Rough figures, taken from calculations and perturbed at random

According to approximate HSE06, the Mg_Si-O_i pair in beta-Si3N4 [P63/m] (remark: the host may rearrange around Mg_Si–O_i(-4); Mg_Si–O_i(-4) may not be converged; Mg_Si–O_i can rearrange into a lower defect) has a -2/-4 charge-state transition energy above the VBM of 3.6 eV.
At the approximate HSE06 level, a nearest-neighbor pair of S replacing a Si atom and Au in place of one Si atom in diamond cubic Si [Fd-3m] shows a transition level above valence band (0/-1) of 0.75 eV.